compound; space group; method; result
FeAs2O6; P63; ML-r2SCAN; electronic permittivity by r2SCAN 3.95
ordered Hf₀.₅Ti₀.₅S₃; #6; ML-r2SCAN and r2SCAN+rVV10; electronic permittivity 8.1
TbAl₃(BO₃)₄; #155; ML-r2SCAN; electronic permittivity 3.10
ScGa₂N₆; #14; ML-HSE06; electronic permittivity 5.26
Ag2In2GeSe6; Cc; ML-r2SCAN; electronic permittivity 7.49
C15H8F5NO3; P21; ML-r2SCAN; electronic permittivity by r2SCAN 2.70
MgAu₂O₄; #15; ML-HSE06; electronic permittivity 5.65
AsOCl₂; #70; ML-r2SCAN; electronic permittivity by r2SCAN 3.12